Mg$_2$NiH$_6$ (magnesium nickel hydride) [Pbam, no. 55]
functional: ML-r²SCAN
ε$_s$: 11.3

Zn3O2(CO3) [P1]
functional: ML-HSE06
ε$_s$: 9.7

Si$_6$MoRu [P2$_1$, no. 4]
functional: ML-r²SCAN
ε$_s$: 35.7

tribarium tungstate [Fm$\bar{3}$m, no. 225]
functional: ML-r²SCAN
ε$_s$: 27.6

FeRu(LuO3)2 [R-3]
functional: ML-PBEsol+U
ε$_s$: 25.5

AgC3S2N4H3 [P-1]
functional: ML-r²SCAN and r²SCAN+rVV10
ε$_s$: 5.67

trigonal SrPbZn₂O₂S₂ [P3m1, no. 156]
functional: ML-r²SCAN
ε$_s$: 17.9

Cs$_2$PaNp$_3$O$_{12}$ (cesium protactinium neptunium oxide) [P$\bar{1}$, no. 2]
functional: ML-HSE06
ε$_s$: 14.8

BaMg$_2$Si$_2$O$_7$ [R3m, no. 160]
functional: ML-PBE0
ε$_s$: 8.3

Y$_3$NpBr$_{16}$ (yttrium neptunium bromide) [P1, no. 1]
functional: ML-r²SCAN and r²SCAN+rVV10
ε$_s$: 7.0

ScHf$_2$NbO$_8$ (scandium hafnium niobium oxide) [Immm, no. 71]
functional: ML-PBE0
ε$_s$: 44.4

K$_5$InSe$_4$ (potassium indium selenide) [P2$_1$/c, no. 14]
functional: ML-r²SCAN and r²SCAN+rVV10
ε$_s$: 7.3

GaMoSbO$_6$ [P4$_2$nm, no. 102]
functional: ML-r²SCAN and HSE06
ε$_s$: 16.1

Fe$_7$Sb$_{10}$O$_{18}$Cl$_8$ [P$\bar{1}$, no. 2]
functional: ML-r²SCAN+U and HSE06
ε$_s$: 13.2

CaLa$_2$O$_2$F$_4$ [R3m, no. 160]
functional: ML-r²SCAN and r²SCAN+rVV10
ε$_s$: 14.3

TaNb7O20 [Immm]
functional: ML-r²SCAN
ε$_s$: 80

trigonal LaHoO₂(CN₂) [P3m1, no. 156]
functional: ML-r²SCAN
ε$_s$: 12.4

CaCdSe$_2$ (calcium cadmium selenide) [P$\bar{4}$m2, no. 115]
functional: ML-r²SCAN
ε$_s$: 7.9

LiLuTi$_2$O$_6$ (lithium lutetium titanium oxide) [R3, no. 146]
functional: ML-r²SCAN
ε$_s$: 27.5

ordered Cs$_{0.5}$K$_{0.5}$BiO$_2$ [P1, no. 1]
functional: ML-r²SCAN
ε$_s$: 10.2

BNbO4 [I41/a]
functional: ML-r²SCAN
ε$_s$: 22.1

RbY5Te14 [P21/m]
functional: ML-r²SCAN
ε$_s$: 20.0

In$_2$Ga$_2$Te$_3$O$_3$ [P6$_1$, no. 169]
functional: ML-r²SCANh
ε$_s$: 11.5

InGeTe$_3$ [P$\bar{3}$1m, no. 162]
functional: ML-HSE06
ε$_s$: 16.8

Ba6PtS5 [C2/m]
functional: ML-r²SCAN and r²SCAN+rVV10
ε$_s$: 13.9

RbMoO$_3$F [P2$_1$/m, no. 11]
functional: ML-r²SCAN
ε$_s$: 8.1

K$_4$Cu$_6$O$_5$ (potassium copper oxide) [P$\bar{6}$2c, no. 190]
functional: ML-r²SCAN+U and HSE06
ε$_s$: 6.51

CuAlSi$_2$As$_4$ [I$\bar{4}$2m, no. 121]
functional: ML-r²SCAN
ε$_s$: 13.5

BeGaBO$_4$ [R3, no. 146]
functional: ML-r²SCANh
ε$_s$: 7.0

MgSn$_2$H$_3$I$_2$Br [P4/nmm, no. 129]
functional: ML-r²SCAN and HSE06
ε$_s$: 34.3

Ba$_2$CuO$_2$Cl [R$\bar{3}$m, no. 166]
functional: ML-r²SCAN and r²SCAN+rVV10
ε$_s$: 8.2

FeNbO$_2$F$_4$ [P2$_1$, no. 4]
functional: ML-r²SCAN+U and HSE06
ε$_s$: 17.5